Compound, Symmetry, System, Theory, Remark, Result
AlY4P8, F-43m, -, ML-DFT-HSE06, -, estimated band gap 0.0 eV
Li3PO4, I-42m, -, ML-DFT-r2SCAN, -, heat of formation -2.6 eV/atom
Ba3Pd4In7, C2/m, -, ML-DFT-r2SCAN, -, heat of formation -0.6 eV/atom
film of Se(10-10) on TiPtSn(110), -, -, ML-r2SCAN+rVV10, this method failed a lab check, work of separation (WoS) 2.0 J/m2
BeAsH, Pmc21, -, ML-DFT-r2SCAN, -, heat of formation -0.1 eV/atom
CrSnF7, P-1, (11-1) surface, ML-r2SCAN+U+rVV10, -, specific surface energy 0.7 J/m2
Na2WMoO6, P-1, -, ML-DFT-HSE06, -, estimated band gap 0.4 eV
YRh5 on AlN(10-10), -, -, ML-r2SCAN with HSE06 band edges, this method failed a lab check, Schottky barrier to the conduction band 2.9 eV
Ni7Sb2O12, R-3m, -, ML-r2SCAN+U, -, electron effective mass m* 0.4 m₀
a-InGeSnHfOx (In:Ge:Sn:Hf = 78:11:7:4), -, -, ML-r2SCAN+rVV10, a learned potential made the glass, Young's modulus of elasticity 108 GPa
Nd17W3O34, P1, -, ML-r2SCAN+U+rVV10, -, bulk modulus B0 140 GPa
Y2C2Te, C2/m, (11-3) surface, an ML model of the study of adsorption in HSE06+D4 (starting from r2SCAN's structures), -, H adsorption energy (HSE06+D4) -0.2 eV